Properties predicted by machine learning for real and hypothetical materials (not first-principles results).

1. PtSn/ZnSe(001) Schottky junction: ML-r²SCAN γ_int 1.03 J/m^2
2. Cu on InGaP2(110): ML-r²SCAN γ_int 0.97 J/m^2
3. Mo3Si/SiGe(100) Schottky junction: ML-r²SCAN γ_int 1.48 J/m^2
4. TiAl2/AlSb(110) Schottky junction: ML-r²SCAN γ_int 1.23 J/m^2
5. NiAs2/GaP(110) Schottky junction: ML-r²SCAN γ_int 0.97 J/m^2
6. NbNi3 on BAs(110): ML-r²SCAN γ_int 1.29 J/m^2
7. WGe2/InGaAs2(110) Schottky junction: ML-r²SCAN γ_int 1.21 J/m^2
8. Pb/ZnO(0001) Schottky junction: ML-r²SCAN γ_int 0.84 J/m^2
9. CuS2/GaP(100) Schottky junction: ML-r²SCAN γ_int 0.04 J/m^2
10. ScPd/c-BN(001) Schottky junction: ML-r²SCAN γ_int 2.25 J/m^2
11. Ni2In3 on Cd2SeTe(001): ML-r²SCAN γ_int 0.66 J/m^2
12. YCu2/β-Ga2O3(010) Schottky junction: ML-r²SCAN γ_int -1.90 J/m^2
13. Hf4CuSi4/c-BN(001) Schottky junction: ML-r²SCAN γ_int 3.02 J/m^2
14. NbC on CdSe(0001): ML-r²SCAN γ_int 0.36 J/m^2
15. PdTe2/GaN(10-10) Schottky junction: ML-r²SCAN γ_int 1.54 J/m^2
16. Y2C on SiGe(001): ML-r²SCAN γ_int -0.75 J/m^2
17. ZrPt3 on H-terminated diamond(001): ML-r²SCAN γ_int 2.05 J/m^2
18. RhO2/Ga2AsP(110) Schottky junction: ML-r²SCAN γ_int -3.33 J/m^2
19. IrSn/ZnS(001) Schottky junction: ML-r²SCAN γ_int 1.05 J/m^2
20. VB2 on ZnSe(001): ML-r²SCAN γ_int 1.70 J/m^2
21. HfIr3/Si(100) Schottky junction: ML-r²SCAN γ_int -0.08 J/m^2
22. RhPb/GaN(10-10) Schottky junction: ML-r²SCAN γ_int 1.57 J/m^2
23. CaGe/α-Ga2O3(11-20) Schottky junction: ML-r²SCAN γ_int -3.33 J/m^2
24. Ru on ZnS(001): ML-r²SCAN γ_int 1.89 J/m^2